Ag3PtSbTe4 [P63/mmc]
functional: ML-DFT-r2SCAN
phonon-limited resistivity at 300 K: 76 μΩ cm

Th2MnTl2Fe [Fmm2]
functional: ML-PBEsol with spin–orbit coupling
phonon-limited resistivity at 300 K: 129 μΩ cm

LaAlGe (lanthanum aluminum germanide) [I-42m]
functional: ML-DFT-r2SCAN
phonon-limited resistivity at 300 K: 53 μΩ cm

VSb (vanadium antimonide) [C2/m]
functional: ML-DFT-PBEsol
phonon-limited resistivity at 300 K: 93 μΩ cm

Lu5ZnTe4 [I4/m]
functional: ML-DFT-r2SCAN
phonon-limited resistivity at 300 K: 48 μΩ cm

NiNTe [Immm]
functional: ML-DFT-r2SCAN
phonon-limited resistivity at 300 K: 29.6 μΩ cm

Sr3Mg19Cu6Ge8 [C2/m]
functional: ML-DFT-PBEsol
phonon-limited resistivity at 300 K: 41.1 μΩ cm

CsZrNbInB7 [Cmm2]
functional: ML-DFT-r2SCAN
phonon-limited resistivity at 300 K: 17.0 μΩ cm

YRh3Si2 [Imma]
functional: ML-DFT-r2SCAN
phonon-limited resistivity at 300 K: 21.4 μΩ cm

LaTi3Sn5Mo13 [C2/m]
functional: ML-PBEsol with spin–orbit coupling
phonon-limited resistivity at 300 K: 75 μΩ cm

Sr8Cd2Bi7PtAu7 [F-43m]
functional: ML-DFT-r2SCAN
phonon-limited resistivity at 300 K: 74 μΩ cm

SrYbH4 [Fm-3m]
functional: ML-DFT-r2SCAN
phonon-limited resistivity at 300 K: 27.7 μΩ cm

MoHf2C3 [P-3m1]
functional: ML-DFT-PBEsol
phonon-limited resistivity at 300 K: 45.4 μΩ cm

Hf2Nb2Al6Fe12C7 [P1]
functional: ML-DFT-PBEsol
phonon-limited resistivity at 300 K: 105 μΩ cm

Ni7Sn [Fm-3m]
functional: ML-DFT-PBEsol
phonon-limited resistivity at 300 K: 10.3 μΩ cm

Sc5In5Co6Pt4 [P2/m]
functional: ML-DFT-r2SCAN
phonon-limited resistivity at 300 K: 48 μΩ cm